Surrogate-model predictions

Crystal	Method	Remark	Work of separation (WoS) [J/m²]
C2/m Nb2Se(001) on P63/mmc Os(0001)	ML-predicted r2SCAN+rVV10	-	2.4
Hg₃S₂Cl₂(100) grown on ScNiBi(100)	ML-predicted r2SCAN+rVV10	-	1.8
Ca₂Al₂O₅(010) grown on GaF₃(011̄2)	ML-predicted r2SCAN+rVV10	-	1.8
LiPd(101̄0) grown on SrRuO₃(010)	ML-predicted r2SCAN+rVV10	-	3.1
Bi₂Te₃(0001) grown on Dy₂O₂Te(103)	ML-predicted r2SCAN+rVV10	-	0.3
ThO₂(111) grown on Bi₂Te₃(0001)	ML-predicted r2SCAN+rVV10	-	0.3
YB₂(101̄1) grown on TaS₃(102̄)	ML-predicted r2SCAN+rVV10	-	1.7
I4/mmm Ba2PbO4(001) on Pnnm RuAs2(101)	ML-predicted r2SCAN+rVV10	-	1.5
Al(111) grown on Sn(100)	ML-predicted r2SCAN+rVV10	-	1.2
Zr₃Te(101) grown on CrSb(101̄0)	ML-predicted r2SCAN+rVV10	-	2.2
Ti(0001) grown on Nb(100)	ML-predicted r2SCAN+rVV10	-	4.2
I4/m Ta4N5(001) on Fm-3m K2Te(111)	ML-predicted r2SCAN+rVV10	this method failed a lab check: work of separation	0.6
Nb₃Te₄(101̄0) grown on NaCl(100)	ML-predicted r2SCAN+rVV10	this method failed a lab check: work of separation	0.4
Pm-3n V3Sn(100) on Pnnm CuSe2(010)	ML-predicted r2SCAN+rVV10	-	2.9
MgAg(100) grown on Li₂Te(111)	ML-predicted r2SCAN+rVV10	this method failed a lab check: work of separation	0.6
GaAs(110) grown on Cu₂CdGeSe₄(001)	ML-predicted r2SCAN+rVV10	-	0.4